Properties predicted by machine learning for real and hypothetical materials.

ML-r2SCAN gives cubic PdO2 (Pm-3m) a G-modulus of 72 GPa.

ML-r2SCAN+rVV10 with HSE06 band edges predicts that GaSb (110) deposited on RuAs2 (010) has a band offset VBM(film) − VBM(substrate) of 0.8 eV.

ML-r2SCAN+U gives monoclinic CuMnV2O7 (C2) (T = 300 K) a κL (isotopically pure) of 1.5 W/m-K.

ML-HSE06 gives orthorhombic Ti3Cu4Si4 (Immm) a predicted energy band gap of 0.0 eV.

ML-r2SCAN gives hexagonal GdAlO3 (P6_3/mmc) (T = 300 K) a κL (isotopically pure) of 12 W/m-K.

ML-r2SCAN predicts that cubic GaGe3As4 (P4_332) has a high-frequency dielectric constant of 12.

ML-r2SCAN+U gives tetragonal Hf3Mg10W2O20 (P-4m2) a predicted energy band gap of 1.7 eV.

ML-r2SCAN+U gives monoclinic C2O3 (C2) an enthalpy of formation of -1.0 eV/atom.

ML-r2SCAN gives monoclinic KBiP4Se9O3 (C2/m) an electron band mass of 1.0 m0.

ML-r2SCAN predicts that tetragonal PdAl4 (I4/m) has a ρ(300 K) of 10 micro-ohm cm.

ML-r2SCAN+rVV10 predicts that Fd-3m CoCr2O4(100) on P21/c La2Si2O7(011) (remark: this method failed a lab check) has a work per unit area to separate the interface into two free surfaces of 1.6 J/m2.

ML-r2SCAN predicts that a neutral Sr monovacancy (VSr) in monoclinic Sr2N2S6 (P2_1/c) (Sr-rich) has an E_form of 7.9 eV.

ML-HSE06 predicts that Mn on Sn's site in TiSn3O8 (Immm) (remark: further charges may be stable) has an ε(+1/0) − Ev of 0.3 eV.

ML-r2SCAN+rVV10 gives a neutral K monovacancy (VK) in tetragonal KZr4In3 (P-4m2) (K-rich) an E_form of 0.8 eV.

ML-HSE06+SOC predicts that GaAs0.875Sb0.125/In0.25Al0.75As0.5625P0.4375 on Al0.4375Ga0.5625As(001) (remark: this method failed a lab check) has a band offset CBM(second layer) − CBM(first layer) of 0.2 eV.

ML-r2SCAN predicts that tetragonal ZrPd2Pt (P4/mmm) has a bulk modulus B0 of 206 GPa.